Estimates for ideal, clean interfaces

With ML-r²SCAN+rVV10, we obtain for a cubic LaPb3(110)/cubic ScPdSb(110) junction (remark: this method failed a lab check: work of separation) a W_sep of 1.5 J/m².

With ML-r²SCAN+rVV10, we obtain for a hexagonal Cd(10-10)/orthorhombic Bi2GeO5(100) junction (remark: this method failed a lab check: work of separation) a W_sep of 0.7 J/m².